Estimated by a model fitted to DFT

cubic LaMg₃(110) on hexagonal Ti₅Si₃(101̄0) by ML-predicted r2SCAN+rVV10 => work of separation 2.8 J/m²
Cmcm ZrGe2(021) on I41md TaAs(103) by ML-predicted r2SCAN+rVV10 => work of separation 1.67 J/m²